Machine-learning estimates, not calculations

the Pt2Ge3(100) (Pnma)/YPt3(100) (Pm-3m) interface was studied in ML-r2SCAN+rVV10, where its work per unit area to separate the interface into two free surfaces equals 4 J m-2.